These calculated values have been blurred a little, so none is exact

1. baddeleyite-type HfO<sub>2</sub>, O vacancy adjacent to Hf-site Ca (V<sub>O</sub>–Ca<sub>Hf</sub>): approximate HSE06 complex binding energy for (Ca<sub>Hf</sub>–V<sub>O</sub>) (q = -1) from Ca<sub>Hf</sub> (q = -2) + V<sub>O</sub> (q = +1) (energy cost of separating the pair) 1.37 eV